c-BN (110)–CaAu5 interface
functional: ML-r2SCAN with HSE06 band edges
remark: this method failed a lab check
n-type Schottky barrier height: 2.09 eV